Estimates, from a fitted model

Columns: ML-estimated highest phonon frequency ω_max [cm⁻¹]; ML-estimated Debye characteristic temperature [K]; ML-estimated heat of formation [eV/atom]
TiFeS3: 386 341 -1.11
GaAs0.5N0.5: 569 422 -0.40
CuHF3: 1947 330 -1.81
F-43m Al0.7B0.3N: 919 1039 -1.43
GeSb2S4: 355 223 -0.31
Y2AsP3: 394 370 -1.15
Na4Zr5Mn3B2O18: 1104 491 -2.97
Ba2HfMn3F14: 558 317 -3.59